A fitted model's guesses for materials that may not exist (not calculations):

1. TiHfO4 (P-1, no. 2), C-for-Hf substitution: ML-DD-RSH-CAM (remark: further charges may be stable) E(+/0) - E_VBM 1.87 eV
2. MoBiGa2O6 (C2/c, no. 15): ML-r2SCAN+U hole effective mass 7.8 m_0